| Crystal | Symmetry | Case | Functional | Result |
|---|---|---|---|---|
| Mo₂N (101̄2) | #194 | - | an ML model of the study of adsorption in HSE06 (starting from r2SCAN's structures) | adsorption energy of COOH by HSE06 -2.07 eV |
| Na2Ga2SiP4 | P-421m | (001) surface | an ML model of the study of adsorption in HSE06+D4 (starting from r2SCAN+rVV10's structures) | adsorption energy of S by HSE06+D4 -0.31 eV |
| dolomite-type BaSn(BO₃)₂ (101̄4) | - | - | ML-r2SCAN | adsorption energy of NH3 by r2SCAN -1.08 eV |
| MnNiP2 | Pmc21 | (110) surface | ML-RPBE | adsorption energy of H by RPBE -0.09 eV |
| CePt₇ (111) | #225 | - | ML-RPBE | adsorption energy of Cl by RPBE -1.12 eV |
| Pd₂Se₃ (001) | #59 | - | an ML model of the study of adsorption in HSE06+D4 (starting from r2SCAN's structures) | adsorption energy of S by HSE06+D4 1.12 eV |
| LiMgCuCr₂VO₈ (001) | #12 | - | ML-r2SCAN | adsorption energy of Cl by r2SCAN -0.86 eV |
| YPd₃Al₂ (0001) | #194 | - | ML-r2SCAN | adsorption energy of F by r2SCAN -2.83 eV |
| Cu3B5Ir2 | P21/m | (001) surface | ML-r2SCAN | adsorption energy of C by r2SCAN 2.92 eV |
| TbTi₁₅SnMo₃Au (111) | #25 | - | ML-r2SCAN | adsorption energy of CO by r2SCAN -3.55 eV |
| Y₃Pt₂Zn₃ (010) | #63 | - | ML-RPBE | adsorption energy of CO by RPBE -1.14 eV |
| CaZn₂ (100) | #4 | - | ML-r2SCAN | adsorption energy of OH by r2SCAN -2.02 eV |
| AuBiSb | P21/c | (100) surface | ML-r2SCAN | adsorption energy of H by r2SCAN 0.30 eV |
| LaAgSn (112̄1) | #189 | - | ML-BEEF-vdW, on RPBE's structures | adsorption energy of CO by BEEF-vdW -1.06 eV |
| Y₂NiZn (103) | #11 | - | ML-RPBE | adsorption energy of C by RPBE 1.76 eV |
| Ti9SnO20 | C2/m | (110) surface | ML-RPBE | adsorption energy of H by RPBE -0.15 eV |
| TiSi (100) | #62 | - | ML-RPBE | adsorption energy of H by RPBE -0.22 eV |
| IrGe2 | Fm-3m | (210) surface | ML-r2SCAN | adsorption energy of O by r2SCAN 0.51 eV |
| MgCo₂ (100) | #227 | - | an ML model of the study of adsorption in HSE06 (starting from r2SCAN+rVV10's structures) | adsorption energy of CO by HSE06 -1.93 eV |
| GaZr₂Se₄ (001) | #10 | - | an ML model of the study of adsorption in HSE06 (starting from r2SCAN's structures) | adsorption energy of CO by HSE06 -0.35 eV |
| Np₂Pd₇ (0001) | #166 | - | ML-r2SCAN | adsorption energy of H by r2SCAN -0.62 eV |
| Ge(SO3)2 | P21/c | (011) surface | an ML model of the study of adsorption in HSE06+D4 (starting from r2SCAN's structures) | adsorption energy of NH3 by HSE06+D4 -1.63 eV |
| Ba8Ir2Au | C2/m | (001) surface | ML-RPBE | adsorption energy of H by RPBE -0.47 eV |
| Sc₃O (112̄0) | #167 | - | ML-RPBE | adsorption energy of H by RPBE -1.02 eV |